Approximate values from a learned model (not simulated directly):

Compound & Symmetry & Method & Result \\
\hline
Zr12GaBiAs15 & Pmmn & ML-r2SCAN+rVV10 & mean linear CTE at 300 K 10.1 ×10⁻⁶ K⁻¹ \\
Nb3Ga2N & I4/mcm & ML-r2SCAN & mean linear CTE at 300 K 7.6 ×10⁻⁶ K⁻¹ \\
CuIn2AuO2 & I-4m2 & ML-r2SCAN+rVV10, quasi-harmonic to first order & r²SCAN orientation-averaged coefficient of linear thermal expansion at 300 K 8.7 ×10⁻⁶ K⁻¹ \\
FeRh3 & Pm-3m & ML-r2SCAN, quasi-harmonic to first order & r²SCAN orientation-averaged coefficient of linear thermal expansion at 300 K 10.2 ×10⁻⁶ K⁻¹ \\
Co2Ag3RhCl8F4 & Cmmm & ML-r2SCAN, quasi-harmonic to first order & r²SCAN orientation-averaged coefficient of linear thermal expansion at 300 K 20.3 ×10⁻⁶ K⁻¹ \\
Ca2Mg4Cd3Hg3Se12 & P2 & ML-r2SCAN+rVV10, quasi-harmonic to first order & r²SCAN orientation-averaged coefficient of linear thermal expansion at 300 K 4.0 ×10⁻⁶ K⁻¹ \\
PtSi & Pnma & ML-r2SCAN & mean linear CTE at 300 K 9.1 ×10⁻⁶ K⁻¹ \\
Cd2GeSnP4 & P2/c & ML-r2SCAN, quasi-harmonic to first order & r²SCAN orientation-averaged coefficient of linear thermal expansion at 300 K 6.4 ×10⁻⁶ K⁻¹ \\
Na10U2RuO14 & P3 & ML-r2SCAN, quasi-harmonic to first order & r²SCAN orientation-averaged coefficient of linear thermal expansion at 300 K 21.2 ×10⁻⁶ K⁻¹ \\
Ni6SnGeB4 & P312 & ML-r2SCAN & mean linear CTE at 300 K 10.5 ×10⁻⁶ K⁻¹ \\
Mg3Sc6Al2Ga2Te18 & Fd-3m & ML-r2SCAN, quasi-harmonic to first order & r²SCAN orientation-averaged coefficient of linear thermal expansion at 300 K 9.3 ×10⁻⁶ K⁻¹ \\
Ba4GeIrO8 & P3_221 & ML-r2SCAN & mean linear CTE at 300 K 10.6 ×10⁻⁶ K⁻¹ \\
OsRh2Ir3 & C2 & ML-r2SCAN & mean linear CTE at 300 K 6.6 ×10⁻⁶ K⁻¹ \\
FeAl3Ge2 & P2_12_12_1 & ML-r2SCAN & mean linear CTE at 300 K 12.8 ×10⁻⁶ K⁻¹ \\
Dy6MoO12 & R-3 & ML-r2SCAN, quasi-harmonic to first order & r²SCAN orientation-averaged coefficient of linear thermal expansion at 300 K 8.7 ×10⁻⁶ K⁻¹ \\
MnNi6Ge5 & Cmmm & ML-r2SCAN, quasi-harmonic to first order & r²SCAN orientation-averaged coefficient of linear thermal expansion at 300 K 16.4 ×10⁻⁶ K⁻¹ \\